Rough figures, taken from calculations and perturbed at random

| crystal | symmetry | case | functional | remark | result |
|---|---|---|---|---|---|
| wurtzite AlN | - | complex of substitutional Ge on the Al sublattice and Si replacing an Al atom | approximate HSE06 | - | fixed-charge binding energy (q = 0) 0.65 eV |
| HfZrO4 | Pc | Mg on the Hf site next to Sc on the Hf site, an ordered alloy | approximate HSE06 | the host may rearrange around Mg_Hf–Sc_Hf(0); the host may rearrange around Mg_Hf(+1); a lower state of Mg_Hf(+1) may be missing | reaction energy gain for Mg_Hf(+1) + Sc_Hf(-1) → Mg_Hf–Sc_Hf(0) 1.29 eV |
| HfO2 | Pca21 | oxygen atom at an interstitial site beside silicon substituting for hafnium | approximate HSE06 | - | stabilization energy of the pair in Si_Hf(0) + O_i(-2) → Si_Hf–O_i(-2) 0.86 eV |
| sapphire (Al2O3) | - | nearest-neighbor pair of interstitial hydrogen and chlorine on the oxygen site | approximate HSE06 | a lower state of Cl_O–H_i(+3) may be missing | complex binding energy for total charge +3 0.27 eV |
| monoclinic ZrO2 | P21/c | La atom occupying a Zr site next to Ta at a Zr site | approximate HSE06 | - | defect-pair binding energy for La_Zr(-1) + Ta_Zr(+1) → La_Zr–Ta_Zr(0) 0.57 eV |
| diamond cubic Si | - | Bi_Si substitutional defect in the first coordination shell of the Cl interstitial | approximate HSE06 | Bi_Si–Cl_i(+2) is lower with its parts further apart | binding energy (positive if they attract) (Fermi level at mid-gap) -0.17 eV |
| wurtzite GaN | P63mc | F_N-Mn_Ga complex | approximate HSE06 | - | E_B (neutral) 2.21 eV |
| zinc-blende SiGe | - | As-on-Si substitution and P occupying one Ge site on neighbouring sites, an ordered alloy | approximate HSE06 | As_Si–P_Ge(+2) can rearrange into a lower defect; As_Si–P_Ge can rearrange into a lower defect | complex binding energy for total charge +2 -0.58 eV |
| InGaZnO4 | P2/m | Sn_In-H_i pair, an ordered alloy | approximate HSE06 | - | binding energy of the pair in charge state +2 -0.29 eV |
| 4H-SiC | P63mc | vanadium (V, which isn't a vacancy) on Si's site next to interstitial F | approximate HSE06 hybrid DFT | - | binding energy of the complex for EF at the VBM (positive = bound) 0.65 eV |
| zinc-blende GaP | F-43m | interstitial H next to interstitial H | approximate HSE06 | - | binding energy (Fermi level at mid-gap) 1.51 eV |
| diamond | - | S replacing a C atom paired with a vacant C site | approximate HSE06 | - | binding energy for all-neutral constituents 10.69 eV |
| bixbyite In2O3 | - | complex of one F atom in an interstitial position and N occupying one O site at nearest-neighbour separation | approximate HSE06 | N_O–F_i(+3) can rearrange into a lower defect; N_O–F_i(+3) is lower with its parts further apart; N_O–F_i can rearrange into a lower defect; F_i can rearrange into a lower defect | complex binding energy, N_O(+4) + F_i(-1) → N_O–F_i(+3) 1.29 eV |
| rutile SnO2 | P42/mnm | nearest-neighbour configuration of a single H interstitial and Zn substituting for Sn | approximate HSE06 | - | complex binding energy, Zn_Sn(-1) + H_i(+1) → Zn_Sn–H_i(0) 0.8 eV |
| tetragonal SrTiO3 | I4/mcm | F on the O site beside Al substituting for Ti | approximate HSE06 | sensitive to the host's soft mode; the perfect host can distort, which the reference lacks | energy gain upon Al_Ti(-1) + F_O(+1) → Al_Ti–F_O(0) 0.45 eV |
| CaF2 | Fm-3m | Ca vacancy next to an extra F atom between lattice sites | approximate HSE06 | the host may rearrange around v_Ca(0) | neutral-state association energy 1.27 eV |
| molybdenite (MoS2) | P63/mmc | nearest-neighbour configuration of one Se atom in place of a host S atom and N substituting for S | approximate HSE06 | N_S–Se_S(-1) has its parts in two layers | association energy for N_S(-1) + Se_S(0) → N_S–Se_S(-1) 0.3 eV |
| zinc-blende ZnS | - | H atom at an interstitial site beside a H atom at an interstitial site | approximate HSE06 | - | binding energy (attraction positive) for H_i(+1) + H_i(+1) → H_i–H_i(+2) -0.52 eV |
| cubic Sc2O3 | - | Zr replacing a Sc atom next to Zr on the Sc site | approximate HSE06 | - | fixed-charge binding energy (q = -1) 0.87 eV |
| zinc-blende GaAs | - | Ga monovacancy next to the S-on-As substitution | approximate HSE06 | v_Ga can rearrange into a lower defect | binding energy (positive if they attract) (S_As(+1) + v_Ga(-3) → S_As–v_Ga(-2)) 1.79 eV |